Neural-network predictions for possibly hypothetical materials (not simulated directly):

[ML-hybrid DFT (HSE06)] ordered Ba0.5Sr0.5AlGeN3 [Pc, #7]: estimated band gap = 4.01 eV
[ML-hybrid DFT (HSE06)] In1 Li3 O6 Rh2 [C2/m, #12]: estimated band gap = 3.57 eV
[ML-hybrid DFT (HSE06)] Rb5ErMo4O16 [P-1] (remark: 4f levels left out): estimated band gap = 5.60 eV
[ML-hybrid DFT (HSE06)] Ga2 O5 Si1 [Pbam, #55]: estimated band gap = 5.19 eV
[ML-DD-r2SCANH with spin-orbit coupling] Ga2 Hg1 O4 [I-4, #82]: estimated band gap = 3.52 eV
[ML-DD-RSH-CAM with spin-orbit coupling] ordered Sr0.5Ca0.5TiO3 [P21/c, #14]: estimated band gap = 4.97 eV
[ML-DD-r2SCANH with spin-orbit coupling] CdBe3O4 [P-43m]: estimated band gap = 5.70 eV
[ML-hybrid DFT (HSE06)] Ga1 Rb1 Te2 [I-42d, #122]: estimated band gap = 2.13 eV